Estimated by a model fitted to DFT

Compound	Functional	Remark	Work of separation [J/m²]
P4/mmm CoPt(001) on Fm-3m ScSb(100)	estimated r2SCAN+rVV10	-	2.82
hexagonal Dy(0001) with a fcc Al(111) overlayer	estimated r2SCAN+rVV10	-	2.54
cubic RuS$_2$(100) with an antifluorite Ir$_2$P(110) overlayer	estimated r2SCAN+rVV10	this method failed a lab check: work of separation	2.25
X$_1$-La$_2$SiO$_5$(100) with a cubic ZrRu(100) overlayer	estimated r2SCAN+rVV10	this method failed a lab check: work of separation	1.86
orthorhombic AlInN$_2$(010) [wurtzite (10-10)] with a fcc Rh(100) overlayer	estimated r2SCAN+rVV10	this method failed a lab check: work of separation	3
spinel MgIn$_2$S$_4$(100) with a cubic YZn(100) overlayer	estimated r2SCAN+rVV10	this method failed a lab check: work of separation	2.89
cubic MgAl$_2$O$_4$(100) with a cubic ScPt$_3$(100) overlayer	estimated r2SCAN+rVV10	this method failed a lab check: work of separation	2.71
fergusonite PrNbO$_4$(22$\bar{1}$) with a wurtz-stannite AgCd$_2$GaS$_4$(010) overlayer	estimated r2SCAN+rVV10	-	0.92
L12 VIr$_3$(100) with a cubic Ba$_3$SnO(100) overlayer	estimated r2SCAN+rVV10	-	2.7
rhombohedral NaLuS$_2$(10$\bar{1}$4) with a cubic SrPd$_2$(110) overlayer	estimated r2SCAN+rVV10	this method failed a lab check: work of separation	1.35
rhombohedral GaF$_3$(0001) with a C40 NbGe$_2$(10$\bar{1}$1) overlayer	estimated r2SCAN+rVV10	this method failed a lab check: work of separation	1.04
fcc Cu(100) with a CsCl-type TbZn(110) overlayer	estimated r2SCAN+rVV10	-	2.77
rhombohedral AlF$_3$(01$\bar{1}$2) with a fcc Cu(110) overlayer	estimated r2SCAN+rVV10	this method failed a lab check: work of separation	0.44
B2 YAg(100) with a cubic Cu$_3$Au(100) overlayer	estimated r2SCAN+rVV10	-	3.39
orthorhombic GeS(100) with a cubic ZrN(100) overlayer	estimated r2SCAN+rVV10	this method failed a lab check: work of separation	0.98
fcc Al(110) with a rutile IrO$_2$(110) overlayer	estimated r2SCAN+rVV10	-	3.62
rhombohedral RbSmSe$_2$(10$\bar{1}$4) with an orthorhombic CaCl$_2$(110) overlayer	estimated r2SCAN+rVV10	-	0.63
β-W(111) with a fluorite-type PtIn$_2$(111) overlayer	estimated r2SCAN+rVV10	-	3.37
Pt(111)/BeAl$_2$O$_4$(101)	estimated r2SCAN+rVV10	this method failed a lab check: a work of adhesion's change between two substrates	1.43
Pm-3m NbRh3(110) on Fm-3m TbAs(100)	estimated r2SCAN+rVV10	-	2.85
cubic CsBr(110) with a TiSi$_2$(010) [Fddd] overlayer	estimated r2SCAN+rVV10	this method failed a lab check: work of separation	0.49
bcc W(100) with a bcc Nb(111) overlayer	estimated r2SCAN+rVV10	-	5.98
hexagonal NiSb(10$\bar{1}$0) with a rhombohedral Y$_2$C(10$\bar{1}$4) overlayer	estimated r2SCAN+rVV10	-	1.83
Fddd TiSi2(001) on Fd-3m Fe3O4(100)	estimated r2SCAN+rVV10	-	2.31